Rough figures, taken from calculations and perturbed at random

formula & symmetry & system & functional & remark & result \\
\hline
ZrO2 & P21/c & Ni migration by the interstitial mechanism, monoclinic, charge 0 & approximate r2SCAN & - & migration energy (within the (1 0 0) plane) 1.76 eV \\
GaAs & F-43m & Mg_Ga bound to a nearest-neighbour Ga vacancy [-4], zinc-blende & approximate r2SCAN & The guest and the vacancy have formal charges of one sign, so they may repel, and be kept together only by the definition; In r2SCAN a form with the empty site further from the guest, or the host further rearranged, lies up to 0.2 eV below the lowest compact form; The r2SCAN search in 216 sites also met a path whose top is at only about 1.8 eV & migration barrier (in all three dimensions) 2.29 eV \\